Estimates for ideal, clean interfaces

{"compound": "Re (0001)/BeO (0001)A interface", "method": "surrogate r²SCAN+rVV10", "remark": "this method failed a lab check: work of separation", "work of separation [J/m²]": 2.1}
{"compound": "BP (111)A/cubic GaN (111)A interface", "method": "surrogate r²SCAN+rVV10", "work of separation [J/m²]": 4.2}
{"compound": "InNbO4 (110)/CaTiO3 (100) interface", "method": "surrogate r²SCAN+rVV10", "work of separation [J/m²]": 1.8}
{"compound": "AgScO2 (0001)/SnF3 (111) interface", "method": "surrogate r²SCAN+rVV10", "work of separation [J/m²]": 1.2}
{"compound": "ZnGa2S4 (100)/Cs2ZrCl6 (100) interface", "method": "surrogate r²SCAN+rVV10", "work of separation [J/m²]": 0.2}
{"compound": "F-43m NdPdBi(100) on P4/nmm LaOCl(001)", "method": "surrogate r²SCAN+rVV10", "work of separation [J/m²]": 0.4}
{"compound": "Fe3O4 (100)/Ba2BiSbO6 (11-20) interface", "method": "surrogate r²SCAN+rVV10", "remark": "this method failed a lab check: work of separation", "work of separation [J/m²]": 1.3}
{"compound": "Ca4P2O (101)/BaF2 (111) interface", "method": "surrogate r²SCAN+rVV10", "work of separation [J/m²]": 0.8}